Calculated results with some random noise added

Within approximate HSE06, C substituting for O paired with a S atom occupying an O site in monoclinic HfO2 (remark: a level of C_O–S_O may be missing) is found to have a neutral binding energy of 2.38 eV.
Within approximate HSE06, a Cl atom occupying an O site paired with a H interstitial in cuprite (Cu2O) is found to have a binding energy (positive if they attract) (Cl_O(+1) + H_i(0) → Cl_O–H_i(+1)) of 0.83 eV.
Within approximate HSE06, a complex of Ag in place of one Zn atom and N substituting for O in wurtzite ZnO (P63mc) is found to have an association energy for Ag_Zn(0) + N_O(+2) → Ag_Zn–N_O(+2) of 2.49 eV.
Within approximate HSE06, a vacancy on the cadmium site next to a vacancy on the cadmium site in zinc-blende CdTe (remark: v_Cd–v_Cd can rearrange into a lower defect) is found to have a binding energy associated with v_Cd(-2) + v_Cd(-1) → v_Cd–v_Cd(-3) of -0.38 eV.
Al on the Si site paired with a Hf atom occupying a Si site in α-quartz SiO2 was studied in approximate HSE06 (remark: the host may rearrange around Al_Si–Hf_Si(+1)), where its binding energy at E_F = the valence band's top equals 0.14 eV.
Within approximate HSE06, the V_N defect directly beside one Be atom in place of a host B atom in hexagonal BN is found to have a binding energy, neutral complex from neutral partners of 5.7 eV.
Substitutional Ge on the Zr site immediately neighbouring substitutional N on the O site in monoclinic ZrO2 was studied in approximate HSE06 (remark: the host may rearrange around Ge_Zr–N_O(+7); Ge_Zr–N_O(+7) may not be converged), where its stabilization energy of the pair in Ge_Zr(+1) + N_O(+5) + h⁺ → Ge_Zr–N_O(+7) equals 1.63 eV.
Within approximate HSE06, boron on the silicon site paired with phosphorus on the silicon site in 3C-SiC is found to have a binding energy (positive if they attract) (Fermi level at mid-gap) of 0.51 eV.
A nearest-neighbor pair of a vacant O site and substitutional Ta on the Hf sublattice in Hf0.5Zr0.5O2 in hafnia's polar orthorhombic form, with Hf and Zr in alternate (001) planes was studied in approximate HSE06 (remark: some electrons of Ta_Hf(-3) may be the host's own), where its binding energy of the complex formed via Ta_Hf(-3) + v_O(0) → Ta_Hf–v_O(-3) equals 1.11 eV.
Within approximate HSE06, a V_Hf vacancy paired with a missing oxygen atom in HfSiO4 (I41/amd) is found to have a binding energy (positive if they attract) (between neutral defects) of 6.6 eV.
Substitutional Au on the Si site and C at an interstitial site on neighbouring sites in Si-I was studied in approximate HSE06 (remark: Au_Si–C_i(-1) can rearrange into a lower defect; Au_Si–C_i can rearrange into a lower defect), where its defect-pair binding energy for Au_Si(-1) + C_i(0) → Au_Si–C_i(-1) equals 1.92 eV.
Within approximate HSE06, B substituting for Be next to a vacant O site in α-BeO (remark: B_Be–v_O(-3) can rearrange into a lower defect; B_Be–v_O can rearrange into a lower defect) is found to have a defect-pair binding energy for B_Be(-3) + v_O(0) → B_Be–v_O(-3) of 2.29 eV.
Within approximate HSE06, the As_N-Li_Ga complex in wurtzite GaN (remark: As_N–Li_Ga can rearrange into a lower defect) is found to have a binding energy (attraction positive) for As_N(0) + Li_Ga(0) → As_N–Li_Ga(0) of 2.12 eV.
Substitutional Mg on the Ti site next to a single Al atom replacing Ti in rutile TiO2 was studied in approximate HSE06 (remark: sensitive to the host's soft mode), where its complex binding energy with E_F at mid-gap equals 0.52 eV.
Within approximate HSE06, the nearest-neighbour pair of the Ga monovacancy and Si at a site normally held by As in ZB GaAs (remark: Si_As–v_Ga(0) can rearrange into a lower defect; Si_As–v_Ga can rearrange into a lower defect; v_Ga can rearrange into a lower defect) is found to have a neutral complex dissociation energy of 0.68 eV.
The nearest-neighbour configuration of the Mg_C substitutional defect and the C monovacancy in C (Fd-3m) was studied in approximate HSE06, where its fixed-charge binding energy for Mg_C(0) + v_C(0) → Mg_C–v_C(0) equals 9.14 eV.